Estimates, from a fitted model

# ML-estimated bandgap [eV]; ML-estimated formation enthalpy [eV/atom]; ML-estimated bulk modulus K [GPa]; ML-estimated mean atomic volume [Å³ per atom]; ML-estimated melting point [K]
Ge0.31Sn0.69S is 1.3 -0.49 37 23 960
Ho₂NbEuO₇ is 3.3 -3.60 150 13.2 2200
RuSe₀.₄S₁.₅₅ is 1.3 -0.68 180 15.2 1800
Ba0.892Sm0.1Ti1.01S0.867O2.023 is 1.9 -3.05 90 16.7 1800
Na₃Al₀.₀₆B₂.₉₄H₄O₈ is 6.0 -2.03 40 9.6 780
InBi₁.₂₁Sb₀.₇₉Te₄ is 0.33 -0.26 36 32 840
Sn₀.₆C₀.₄O₂ is 4.4 -1.77 110 11.6 1500
C₄Ga₄Si is 2.0 0.07 150 12.4 1500
Sn₀.₀₅Si₀.₉₅ is 1.0 -0.02 90 21 1400
CsPb₀.₈₁Sn₀.₁₉I₃ is 1.5 -1.06 13 46 790
SrZr(AsO₄)₂ is 4.7 -2.48 60 14.5 1600
Mg₂CrN₂Br is 1.9 -1.08 77 14.5 1700
Cc Ce3AsS5Br2 is 2.3 -1.87 46 26 1400
TlIn₀.₅₂Ce₀.₄₈Te₂ is 0.8 -0.78 25 33 1100
Y₆Ti₂Cu₉O₂₂ is 2.0 -2.42 140 11.8 1800
RbNdSiS₄ is 3.6 -1.68 26 26 1300
RbLu7Te11 is 1.1 -1.49 35 34 1700
I-42d LiIn0.69Bi0.31Te2 is 0.9 -0.62 27 31 890
Ca₃Al₂Cd₆As₈ is 1.1 -0.64 56 24 1400
Au2S3 is 1.3 0.00 30 22 760
Na3CoC6N6 is 4.7 -0.13 21 16.0 590
KSr₂Nb₃O₁₀ is 3.4 -3.05 100 14.2 1800
Cs₁.₉₆Rb₀.₀₄Te is 3.4 -1.26 11 51 960
Na₃Mg(BO₂)₅ is 4.5 -2.62 53 10.8 1100